Output of a DFT surrogate for real and hypothetical materials (not calculations)

ML-r2SCAN gives NaNdP4N8 [I-43m] (at 300 K) a median mean free path of heat carriers of 76 nm.
ML-r2SCAN gives BLa2O4Cl [P4/mmm] (at 300 K) a median mean free path of heat carriers of 11.2 nm.
ML-r2SCAN+U gives Cs2TlCu8Pt4O12 [P2_1] (at 300 K) a median mean free path of heat carriers of 9.2 nm.
ML-r2SCAN+U gives FeVH6 [R-3] (at 300 K) a median mean free path of heat carriers of 40 nm.
ML-r2SCAN+U predicts that CaMnCrO4 [Pc] (at 300 K) has a median mean free path of heat carriers of 32.8 nm.
ML-r2SCAN gives LiTa3O8 [C2/c] (at 300 K) a median mean free path of heat carriers of 22.3 nm.
ML-r2SCAN+rVV10 gives RbNiThS3 [Cmcm] (at 300 K) a median mean free path of heat carriers of 15.8 nm.
ML-r2SCAN predicts that Sr2WO5 [Pnma] (at 300 K) has a median mean free path of heat carriers of 15.6 nm.
ML-r2SCAN gives Ca2HoTaO6 [P21/c] (at 300 K) a median mean free path of heat carriers of 24.0 nm.
ML-r2SCAN+rVV10 predicts that KLaGeS4 [P2_1] (at 300 K) has a median mean free path of heat carriers of 13.4 nm.
ML-r2SCAN gives Pb2Cu2HfTe5 [C2/m] (at 300 K) a median mean free path of heat carriers of 11.2 nm.
ML-r2SCAN+U predicts that Hf3Sn7Mo7O33 [C2/m] (at 300 K) has a median mean free path of heat carriers of 44 nm.
ML-r2SCAN+U predicts that Sr2Mn5GaO11 [Pnma] (at 300 K) has a median mean free path of heat carriers of 31.8 nm.
ML-r2SCAN+rVV10 gives AgSe2O5 [C2/c] (at 300 K) a median mean free path of heat carriers of 15.1 nm.
ML-r2SCAN+U predicts that Na3LaCl6 [P-1] (at 300 K) has a median mean free path of heat carriers of 7.9 nm.
ML-r2SCAN+rVV10 gives CdIn4Sb4S [R3m] (at 300 K) a median mean free path of heat carriers of 169 nm.